Estimated by a model fitted to DFT

monoclinic gallia, Zr_Ga–Fe_i center | estimated HSE06 (remark: shallow levels aren't counted) | E_CBM - E(+3/+2): 2.46 eV
alpha-aluminium oxide (No. 167), Ti_Al–Mn_i center | surrogate HSE06 (remark: shallow levels aren't counted) | E_CBM - E(0/-1): 1.83 eV
germanium-I, F_Ge–Cl_i center | surrogate HSE06 (remark: shallow levels aren't counted) | E_CBM - E(0/-1): 0.03 eV
2H-tungsten(IV) selenide, Ca_W–F_Se center | ML-estimated HSE06 (remark: shallow levels aren't counted) | E_CBM - E(+1/0): 1.42 eV
cubic dicopper oxide (No. 224), Al_Cu–V_O center | ML-HSE06 (remark: shallow levels aren't counted) | E_CBM - E(+1/0): 0.73 eV
HfZrO4 (Pc), Ca on Hf's site next to N on O's site, an ordered alloy | ML-predicted HSE06 (remark: shallow levels aren't counted) | E_CBM - E(0/-1): 3.32 eV
3C-carborundum (No. 216), P_Si–V_Si center | ML-HSE06 (remark: shallow levels aren't counted) | E_CBM - E(0/-1): 0.3 eV
wurtzite ZnO (P63mc), Mg on Zn's site next to Te on O's site | ML-HSE06 (remark: shallow levels aren't counted) | E_CBM - E(+2/+1): 2.18 eV
diamond cubic Si (Fd-3m), Cl on Si's site next to interstitial Na | estimated HSE06 (remark: shallow levels aren't counted) | E_CBM - E(0/-1): 0.04 eV
molybdenite (molybdenum(IV) sulfide) (No. 194), As_S–Ta_Mo center | ML-estimated HSE06 (remark: shallow levels aren't counted) | E_CBM - E(0/-1): 1.08 eV
α-quartz silicon(IV) oxide (No. 154), K_i–Na_i center | surrogate HSE06 (remark: shallow levels aren't counted) | E_CBM - E(+2/0): 2.65 eV
monoclinic indium gallium zinc oxide (No. 10), N_O–P_Zn center, an ordered alloy | ML-estimated HSE06 (remark: shallow levels aren't counted) | E_CBM - E(+7/+2): 2.58 eV
rutile SnO2 (P42/mnm), Li on Sn's site next to Re on Sn's site | ML-predicted HSE06 (remark: shallow levels aren't counted) | E_CBM - E(0/-1): 0.05 eV
wurtzite gallium mononitride, Li_Ga–Lu_Ga center | estimated HSE06 (remark: shallow levels aren't counted) | E_CBM - E(0/-1): 2.54 eV
cubic scandium(III) oxide, Fe_Sc–Mg_Sc center | ML-predicted HSE06 (remark: shallow levels aren't counted) | E_CBM - E(-1/-2): 2.18 eV
cubic boron monoarsenide (No. 216), Ba_B–Sb_B center | ML-estimated HSE06 (remark: shallow levels aren't counted) | E_CBM - E(+2/+1): 1.39 eV